Estimates, from a fitted model

Columns: ML-estimated formation enthalpy [eV/atom]; ML-estimated Debye temperature Θ_D [kelvin]; ML-estimated volume per atom [Å³/atom]
As3 Cu1 -0.03 288 21
SiH4 0.03 221 13.8
N2 Pr1 -1.03 397 13.8
Sr5Ga2O8 -2.89 397 15.2
K4SnW2O10 -2.25 290 16.0
Cu1 Ir2 0.06 361 13.6
Al16Cu3Mo2Au3 -0.28 387 16.1
F4 Re2 S5 -1.12 207 18.6
Zr$_{0.7}$Cd$_{0.3}$O$_{2}$ -3.13 462 12.1
CaGa12O19 -2.33 571 10.3
Ge4 Ni3 Pt1 -0.35 341 14.1
O4 P1 Rh1 (I4$_{1}$md) -1.78 483 11.2
Cd2C3 (Pnnm) 0.53 318 14.9
Ag1 Ga2 Pt2 Si3 -0.39 290 16.1
Br2 I1 O2 Rb1 -0.93 132 27
Cd1 Mn1 S5 Y2 -1.68 271 23